Surrogate-model predictions

rhombohedral MgCN2 (01-12) covered by tetragonal CaMoO4 (001) by estimated r²SCAN+rVV10 => W_sep 0.64 J m⁻²
cubic TlBr (110) covered by cubic InSb (110) by estimated r²SCAN+rVV10 => W_sep 0.28 J m⁻²
orthorhombic RbO (011) covered by hexagonal Mg (10-10) by estimated r²SCAN+rVV10 (remark: this method failed a lab check: work of separation) => W_sep 0.29 J m⁻²
anti-ThCr2Si2-type La2BiO2 (103) covered by tetragonal YSi2 (103) by estimated r²SCAN+rVV10 => W_sep 1.44 J m⁻²
fcc Au (100) covered by cubic LaRh2 (111) by estimated r²SCAN+rVV10 => W_sep 2.89 J m⁻²
Fd-3m ScNi2(100) on P63/mmc Tc(10-11) by estimated r²SCAN+rVV10 => W_sep 4.49 J m⁻²
rhombohedral Zr3O (10-11) covered by tetragonal Pd4Se (100) by estimated r²SCAN+rVV10 => W_sep 4.64 J m⁻²
R-3 SbI3(0001) on P-3m1 SnS2(0001) by estimated r²SCAN+rVV10 => W_sep 0.2 J m⁻²